Estimates, from a fitted model

For each compound: ML-estimated melting point T_m [K]; ML-estimated atomic volume [Å³]; ML-estimated formation enthalpy [eV atom⁻¹]; ML-estimated coefficient of thermal conductivity [W m⁻¹ K⁻¹]
Li₃O₁₀V₄ | 1300, 11.50, -2.51, 2.59
AgGePr | 1600, 22.2, -0.68, 1.90
Si2Te | 1100, 24.7, -0.09, 7.1
SmCl3O6 | 590, 16.70, -0.86, 1.66
SeF4 | 250, 15.68, -1.68, 1.28
Hg(TcO4)2 | 640, 15.35, -1.20, 1.58
Ag₂O₃Pt | 1100, 13.11, -0.39, 3.51
Ag₅Te₃ | 1100, 23.8, -0.12, 0.61